A fitted model's guesses for possibly hypothetical materials (not simulated directly)

Q: What does ML-r2SCAN give for Ga as a dilute alloying solute in Sb (I4_1/amd, #141)?
A: The solution enthalpy referenced to the pure solute element is 0.0 eV.

Task: estimate the ML-DD-r2SCANH with spin-orbit coupling result for B2Co2Ni2O13U2 (Cmm2, #35).
Answer: estimated energy gap 2.7 eV

Task: estimate the ML-HSE06 + spin-orbit coupling result for the InGaAs (In content 62.5%)/AlAsSb (Sb content 87.5%) heterojunction, pseudomorphic on GaSb(110) (remark: this method failed a lab check).
Answer: CBM of AlAs0.125Sb0.875 relative to In0.625Ga0.375As 1.5 eV

Task: estimate the ML-r2SCAN+rVV10 result for NiSnHg2RhSe6 (Pccn) (at 300 K).
Answer: isotope-pure lattice thermal conductivity (LTC) 0.9 W/mK